* melt-quenched amorphous SiYTiOx (Si:Y:Ti = 81:12:7): ML-HSE (remark: a learned potential made the glass) predicted band gap E_g including band-tail states 5.0 eV
* melt-quenched amorphous As–Sb–Se (32 at.% As, 33 at.% Sb and 35 at.% Se): ML-r2SCAN+D3 (remark: a learned potential made the glass) predicted energy gap excluding band tails 1.2 eV